ML-DFT (r2SCAN) gives the (10-2) surface of Y2PuO6 (P21/c) (from the bulk band edges) an IP of 6.18 eV. ML-DFT (r2SCAN) gives the Ga$_{7}$FeO$_{12}$ (010) surface (P$\bar{1}$, #2) (from the bulk band edges) an IP of 7.03 eV. ML-DFT (r2SCAN) gives the (11-1) surface of AgBi3Te5 (C2/m) (from the bulk band edges) an IP of 4.84 eV. ML-r2SCAN+U predicts that the (011) facet of Sr$_{2}$Mn(PI$_{4}$)(P$_{2}$I$_{7}$) (P2$_{1}$/c, #14) (from the bulk band edges) has an IP of 6.19 eV. ML-hybrid DFT (HSE06) gives the RbZr$_{2}$N$_{3}$ (105) surface (I4/mmm, #139) (from the bulk band edges) an IP of 3.28 eV. ML-hybrid DFT (HSE06) predicts that the scheelite-type SrZnF$_{4}$ (112) surface (from the bulk band edges) has an IP of 10.03 eV. ML-hybrid DFT (HSE06) gives the (100) surface of MgO (Pbcm) (from the bulk band edges) an IP of 6.38 eV. ML-hybrid DFT (HSE06) predicts that the (011) surface of Na5AsBr2 (Immm) (from the bulk band edges) has an IP of 3.18 eV. ML-DFT (r2SCAN) predicts that the RbAgF$_{4}$ (110) surface (I4/mcm, #140) (from the bulk band edges) has an IP of 7.90 eV. ML-DFT (r2SCAN) gives the Cd$_{2}$V$_{2}$O$_{7}$ (001) surface (C2/c, #15) (from the bulk band edges) an IP of 7.23 eV. ML-hybrid DFT (HSE06) gives the (31-1) surface of Zn4W2O9 (C2/c) (from the bulk band edges) an IP of 5.31 eV. ML-DFT (r2SCAN) gives the (100) surface of Ba2Fe3O3S2 (Pbam) (from the bulk band edges) an IP of 3.34 eV. ML-r2SCAN+U predicts that the (0001) surface of InAlVF6 (P312) (from the bulk band edges) has an IP of 4.27 eV. ML-DFT (r2SCAN) predicts that the (001) surface of BaSnS3 (Pnma) (from the bulk band edges) has an IP of 6.54 eV. ML-DFT (r2SCAN) predicts that the BaHgO$_{2}$ (112) surface (I4/mcm, #140) (from the bulk band edges) has an IP of 4.93 eV. ML-DFT (r2SCAN) gives the BaIr$_{2}$Si$_{9}$ (110) surface (C2/c, #15) (from the bulk band edges) an IP of 4.15 eV. ML-DFT (r2SCAN) predicts that the LiInS$_{2}$ (111) surface (Fd$\bar{3}$m, #227) (from the bulk band edges) has an IP of 5.54 eV. ML-DFT (r2SCAN) gives the AlAsS$_{4}$ (100) surface (P222, #16) (from the bulk band edges) an IP of 6.49 eV. ML-DFT (r2SCAN) predicts that the (112) surface of Y13N15 (P4/nmm) (from the bulk band edges) has an IP of 2.97 eV. ML-DFT (r2SCAN) predicts that the (12-1) surface of PbBeGeO4 (Cm) (from the bulk band edges) has an IP of 7.10 eV. ML-DFT (r2SCAN) gives the RhSn$_{11}$O$_{24}$ (212) surface (Pmmm, #47) (from the bulk band edges) an IP of 6.97 eV. ML-r2SCAN+rVV10 predicts that the CaY$_{2}$S$_{4}$ (131) surface (Cmmm, #65) (from the bulk band edges) has an IP of 5.49 eV. ML-hybrid DFT (HSE06) predicts that the PbGeO$_{4}$ (001) surface (I4$_{1}$/a, #88) (from the bulk band edges) has an IP of 8.81 eV. ML-r2SCAN+U predicts that the ZrSeO$_{4}$ (100) surface (I4$_{1}$md, #109) (from the bulk band edges) has an IP of 7.04 eV.